CaAgIn [P-62m] / ML-DFT-r2SCAN / plasma frequency ωp 4.61 eV
perovskite praseodymium scandate (101)/monoclinic tantalum oxynitride (100) interface / ML-r2SCAN+rVV10 with HSE06 band edges (remark: 4f levels left out) / valence band offset (PrScO3 relative to TaON) -0.51 eV
magnesium silicon nitride (100) covered by cadmium(0001) / ML-r2SCAN+rVV10 (remark: this method failed a lab check) / ideal work of separation (W_sep) 1.15 J/m^2
RhB [Immm] / ML-DFT-r2SCAN / bulk resistivity at room temperature 8.5 uOhm cm
fcc copper(111)/CdSb-type zinc monoarsenide (100) interface / ML-r2SCAN+rVV10 with HSE06 band edges (remark: this method failed a lab check) / n-type Schottky barrier 0.83 eV
La2AlGe2 [C2/m], (111) surface / ML-RPBE / O adsorption energy (RPBE) -2.10 eV
Sb on c-BN(110) / ML-DFT-r2SCAN / interfacial energy per unit area (γ_int) 3.42 J/m^2
Al2SiO5(101) covered by titanium nitride (001) / ML-r2SCAN+rVV10 (remark: this method failed a lab check) / ideal work of separation (W_sep) 0.90 J/m^2
AgMg2ScS4 [P2/m], (012) surface / ML-DFT-r2SCAN / E_vac − E_VBM 5.29 eV
Al2Nb2N3 [R-3m] / ML-DFT-r2SCAN / bulk resistivity at room temperature 37.1 uOhm cm
Ir(001) on LiYF4(112) (scheelite structure) / ML-r2SCAN+rVV10 (remark: this method failed a lab check) / ideal work of separation (W_sep) 0.60 J/m^2
ZrGe2O6 [C2/c], Al incorporated on the Zr sublattice (Al_{Zr}) / ML-r2SCAN with HSE06 band edges (remark: further charges may be stable) / acceptor level (0/1-) above Ev 1.70 eV
nickel arsenide–InAlAs2(001) interface / ML-DFT-r2SCAN / interfacial energy per unit area (γ_int) 0.92 J/m^2
a-Ta0.9Pr0.1O2.4 on top of 4H-SiC / ML-r2SCAN with hybrid band edges (remark: a learned potential made the glass; this method failed a lab check; 4f levels left out) / conduction band offset (CBO, Ta0.9Pr0.1O2.4 relative to 4H-SiC) 0.36 eV
CaCu4Ag8 [I4/mmm], (100) surface / ML-DFT-r2SCAN / E_vac − EF 4.01 eV
Ti2Mn15Ni32Ir15 [Cmmm] / ML-DFT-r2SCAN / r2SCAN plasma frequency 2.95 eV